Machine-learning estimates, not calculations

formula	symmetry	system	method	result
monoclinic ZrO2	P21/c	P substituting for Zr paired with Si replacing a Zr atom	ML-estimated HSE06	stabilization energy of the pair in P_Zr(+1) + Si_Zr(0) → P_Zr–Si_Zr(+1) 0.91 eV
diamond cubic Si	Fd-3m	nearest-neighbour pair of the Si vacancy and Ge at a site normally held by Si	ML-predicted HSE06	complex binding energy with E_F at mid-gap 0.43 eV
4H-SiC	-	1NN complex of one O atom in place of a host C atom with the In_C substitutional defect	ML-predicted HSE06	pair binding energy (In_C(0) + O_C(+2) → In_C–O_C(+2)) 0.93 eV
polar orthorhombic HfO2	-	O_i defect in the first coordination shell of the Hf monovacancy	ML-estimated HSE06	charge-conserving binding energy for v_Hf(-2) + O_i(0) → v_Hf–O_i(-2) 1.95 eV
theta-Al2O3	-	complex of P substituting for Al and the Se_O substitutional defect at nearest-neighbour separation	ML-estimated HSE06	binding energy (positive if they attract) (between neutral defects) 0.89 eV
β-Ga2O3	C2/m	Ni_Ga-Te_O pair	ML-HSE06	charge-neutral pair binding energy 1.11 eV
wurtzite AlN	P63mc	complex of a vacancy on the N site and an extra, interstitial Cl atom	ML-HSE06	neutral binding energy 3.43 eV
cubic GaAs	-	single Fe atom replacing Ga paired with a single I atom replacing As at nearest-neighbour distance	ML-estimated HSE06	binding energy of the neutral pair 1.73 eV
crystalline InGaZnO4, with Ga and Zn ordered in rows	-	Li at a site normally held by In in the first coordination shell of the Mg_Ga substitutional defect	ML-HSE06	binding energy for E_F pinned at mid-gap -0.56 eV